Approximate values from a learned model for materials that may not exist (not simulated directly):

Au$_5$Sn on InAlP$_2$(001)
functional: ML-r²SCAN with HSE06 band edges
remark: this method failed a lab check
Schottky barrier to the conduction band: 1.30 eV

ScB2 on AlGaN2(10-10)
functional: ML-r²SCAN with HSE06 band edges
remark: this method failed a lab check
Schottky barrier to the conduction band: 1.80 eV

Ag on GaN(000-1)
functional: ML-r²SCAN with HSE06 band edges
remark: this method failed a lab check
Schottky barrier to the conduction band: 2.51 eV

Ru2Si on ZnO(10-10)
functional: ML-r²SCAN with HSE06 band edges
remark: this method failed a lab check
Schottky barrier to the conduction band: -0.12 eV